Approximate values from a learned model for materials that may not exist:

Calculations on Mg$_4$Rh$_2$PtAu intermetallic (space group R-3m) with ML-r2SCAN yield a cohesive energy of 4.0 eV/atom.
With ML-r2SCAN, we obtain for ZrB2Rh3N2 (space group P-4m2) a cohesive energy of 6.3 eV/atom.
Calculations on YRuTc2Os2 (space group C2/m) with ML-r2SCAN yield a cohesive energy of 6.7 eV/atom.
With ML-r2SCAN+rVV10, we obtain for Pd$_3$RhLa$_8$ intermetallic (space group C2/m) a cohesive energy of 5.0 eV/atom.
Calculations on Ba$_3$AlWN$_5$ (barium aluminum tungsten nitride) (space group C2/m) with ML-r2SCAN yield a cohesive energy of 5.3 eV/atom.
With ML-r2SCAN, we obtain for Ag4ZnU3N8 (space group R-3m) a cohesive energy of 4.8 eV/atom.
With ML-r2SCAN, we obtain for Ti$_8$HN$_8$Cl (space group Fmm2) a cohesive energy of 6.1 eV/atom.
With ML-r2SCAN, we obtain for La$_2$Ru$_2$Ga intermetallic (space group Immm) a cohesive energy of 5.1 eV/atom.
Calculations on Ca$_2$Mg$_4$Sn$_9$Ge$_6$ (calcium magnesium tin germanide) (space group Pmm2) with ML-r2SCAN yield a cohesive energy of 3.2 eV/atom.
With ML-r2SCAN, we obtain for La$_4$IrZn$_3$ intermetallic (space group P4/mmm) a cohesive energy of 3.8 eV/atom.
With ML-r2SCAN+rVV10, we obtain for Sn$_3$Se$_5$ (tin selenide) (space group R-3m) a cohesive energy of 3.4 eV/atom.
With ML-r2SCAN, we obtain for Ca$_2$Fe$_2$C$_2$N (space group C2/m) a cohesive energy of 5.1 eV/atom.
With ML-r2SCAN, we obtain for Sr$_4$GaO (strontium gallium oxide) (space group P2$_1$/m) a cohesive energy of 3.2 eV/atom.
Calculations on Y$_6$Ta$_2$Ti$_3$N$_{10}$ (yttrium tantalum titanium nitride) (space group R-3m) with ML-r2SCAN yield a cohesive energy of 6.6 eV/atom.
With ML-r2SCAN, we obtain for Y6ErTmZr6Se5S5 (space group C2/m) a cohesive energy of 5.7 eV/atom.
With ML-r2SCAN, we obtain for Zr6Sn2O (space group P4/mnc) a cohesive energy of 5.7 eV/atom.
With ML-r2SCAN, we obtain for Ba3Sr3Sb4As2 (space group P-62m) a cohesive energy of 3.5 eV/atom.
Calculations on Zn$_8$RhHf$_{31}$N$_{40}$ (zinc rhodium hafnium nitride) (space group P4/m) with ML-r2SCAN yield a cohesive energy of 6.7 eV/atom.
With ML-r2SCAN, we obtain for Mg2AlAgSn4 (space group Pbam) a cohesive energy of 2.8 eV/atom.
With ML-r2SCAN, we obtain for Ga3BRu4Rh6C3 (space group P2) a cohesive energy of 5.8 eV/atom.
Calculations on Mo$_8$Si$_{15}$S (space group P4mm) with ML-r2SCAN yield a cohesive energy of 5.4 eV/atom.
With ML-r2SCAN, we obtain for CsYb2Cl5 (space group C2/c) a cohesive energy of 4.0 eV/atom.
With ML-r2SCAN, we obtain for S$_3$Rh$_2$Au$_3$ (space group P-62m) a cohesive energy of 4.0 eV/atom.
With ML-r2SCAN, we obtain for Ru$_2$Zn$_3$In intermetallic (space group P6/mmm) a cohesive energy of 3.2 eV/atom.
Calculations on PtBaS (platinum barium sulfide) (space group P2$_1$3) with ML-r2SCAN yield a cohesive energy of 4.9 eV/atom.
With ML-r2SCAN+rVV10, we obtain for Ta3Ti3NbPtSe16 (space group P-4m2) a cohesive energy of 5.0 eV/atom.
Calculations on GdBe4AlSb4O17 (space group P1) with ML-r2SCAN yield a cohesive energy of 5.3 eV/atom.
Calculations on La$_3$Mg$_2$Co$_2$ intermetallic (space group C2/m) with ML-r2SCAN yield a cohesive energy of 3.5 eV/atom.
Calculations on Nb$_3$Te$_8$Mo$_9$ (space group P2$_1$3) with ML-r2SCAN+rVV10 yield a cohesive energy of 5.0 eV/atom.
Calculations on Ru$_{24}$H$_{24}$N$_2$O$_2$ (space group P-1) with ML-r2SCAN+rVV10 yield a cohesive energy of 4.5 eV/atom.
Calculations on BaZn$_6$Au$_2$Te$_3$ (barium zinc gold telluride) (space group P4mm) with ML-r2SCAN yield a cohesive energy of 2.5 eV/atom.
With ML-r2SCAN, we obtain for SrMgPtLi intermetallic (space group R3m) a cohesive energy of 3.3 eV/atom.